Neither calculated nor measured, every value below is a machine-learned model's estimate of what the named method would find. Some random noise has been added.

In this work, the bulk-to-interface segregation energy for a substitutional arsenic atom at the interface of SiGe(110) with an overlayer of Ca (fcc) (remark: an idealized interface) at the estimated r²SCAN level is -1.1 eV.
At the estimated r²SCAN level, the dopant segregation energy for substitutional sulfur placed at the Yb3Ge5-on-Ge(001) interface (remark: an idealized interface) is about -3.07 eV.
Based on estimated r²SCAN, the interfacial dopant segregation energy for the Sc_i defect at the plane of contact between MoN (rock salt) and Si(001) (remark: an idealized interface) is estimated at -2.8 eV.
Entry for an interstitial nickel atom at the plane of contact between ZrNi2Ga and SiGe(001) (remark: an idealized interface): estimated r²SCAN segregation energy = about -2.2 eV.
Note on boron on the Ge sublattice at the interface between Ni3Si (Cu3Au type) and Ge(111) (remark: an idealized interface): interfacial segregation energy (energy at the preferred interface site, taking the semiconductor interior as zero) with estimated r²SCAN is -0.4 eV.
